Estimates from a network trained on simulations (not first-principles results):

ML-r2SCAN predicts that Rb2SeBr2F4 in I4/mmm has an energy separation to the next conduction band of 0.8 eV. ML-r2SCAN gives HfLiCsS3 in P21/m an energy separation to the next conduction band of 0.3 eV. ML-r2SCAN predicts that Y3O8Se2Cl in Pnma has an energy separation to the next conduction band of 0.0 eV. ML-r2SCAN predicts that double perovskite AlNaK2H6 has an energy separation to the next conduction band of 2.6 eV. ML-r2SCAN+rVV10 predicts that C12H15Cl2NSe2S in Cc has an energy separation to the next conduction band of 0.0 eV. ML-r2SCAN gives Sr4NbAl3Si2O15 in P321 an energy separation to the next conduction band of 0.1 eV. ML-r2SCAN+rVV10 predicts that PbCa2Rb4K2Cl12 in Cm has an energy separation to the next conduction band of 0.2 eV. ML-r2SCAN+rVV10 predicts that CaSrRb2As2 in P-4m2 has an energy separation to the next conduction band of 0.8 eV.